Predictions of a model fitted to DFT for real and hypothetical materials:

According to ML-r2SCAN with HSE06 band edges, the point defect V$_{\mathrm{S}}$ in AcAgBaS$_{3}$ (Cmcm, #63) (remark: further charges may be stable) has an acceptor level (-1/0) above E$_{v}$ of 2.70 eV.
At the ML-DFT-HSE06 level, Li on Sr's site in Sr2SiO4 (P21/c) (remark: further charges may be stable) shows an acceptor level (-1/0) above E$_{v}$ of 0.80 eV.
According to ML-DFT-HSE06, the point defect Ce$_{\mathrm{S}}$ in CdS$_{2}$ (Pa$\bar{3}$, #205) (remark: further charges may be stable) has an acceptor level (-1/0) above E$_{v}$ of 1.38 eV.
According to ML-DD-RSH-CAM, the point defect V$_{\mathrm{S}}$ in AsBi$_{3}$S$_{6}$ (P2$_{1}$/m, #11) (remark: further charges may be stable) has an acceptor level (-1/0) above E$_{v}$ of 1.19 eV.